Crystal	Space group	Case	Functional	Remark	Result
In0.25Ga0.75As/In0.3125Ga0.6875As0.25P0.75 on GaAs(001)	-	-	ML-HSE06 + spin-orbit coupling	this method failed a lab check	ΔEc (second layer relative to the first layer) 0.38 eV
Be1 O4 Zn3	Pmn2_1, #31	point defect Gd_Zn	ML-HSE	further charges may be stable; 4f levels left out	(+1/0) thermodynamic transition level above the valence band edge 3.49 eV
Bi3Ta on amorphous HfO2	-	-	ML-r²SCAN	a learned potential made the glass	work of separation W_sep without relaxation 0.26 J m-2
ZrZn2–Si(110) interface, with interfacial Ir	-	-	ML-r2SCAN with HSE06 band edges	this method failed a lab check	φBn 0.44 eV
Be5 Cu4 Li5 Na1 S20 Si1 Sn4	I-4, #82	point defect Cr_Cu	an ML model of the study of a defect (r2SCAN, against HSE06's band edges)	further charges may be stable	ΔHf of the defect at EF = E_VBM + Eg/2 in its most favorable growth limit 1.89 eV
Ca4 Nb3 O12 W1	Im-3m, #229	-	ML-r2SCAN+U	-	free-carrier plasma frequency 2.42 eV
Ag4 La2 Nb5 Sr2 Zn9	P4/mmm, #123	-	ML-r²SCAN	-	formation energy -0.14 eV per atom
a-Ge–Te–S (12 at.% Ge, 82 at.% Te and 6 at.% S)	-	-	ML-r2SCAN with HSE06's shift	a learned potential made the glass; this method failed a lab check	predicted Tauc optical gap 0.59 eV
CaLa3Al6Th2O18	P321	-	ML-r2SCAN+U	-	predicted band gap Eg 0.00 eV
Cu3 Y1 Zn2	Cmmm, #65	(110) facet	ML-r²SCAN	-	workfunction 3.85 eV
ordered BaZn2Sn0.5Ge1.5	P-4m2, #115	-	ML-r²SCAN	-	modulus of rigidity 33.4 GPa
Ca2SSiO7·3H2O	R3, #146	-	ML-HSE	-	predicted band gap Eg 7.22 eV
AuSb2–AlN(000-1) interface	-	-	ML-r2SCAN with HSE06 band edges	this method failed a lab check	φBn 3.18 eV
Th4Al2Pt6O23	R-3m	-	ML-r2SCAN+U	-	hole mass 2.97 m₀
TaN(10-11) (P-62m)/PdSe(001) interface	-	-	ML-r2SCAN+rVV10	this method failed a lab check	work of separation 2.17 J m-2
Cl1 Fe1 O5 Te2	P2_1/c, #14	one iron and one tellurium atom with their lattice sites swapped, charge: 0	ML-r2SCAN+U	-	energy required to interchange two atoms on nearby lattice sites 2.63 eV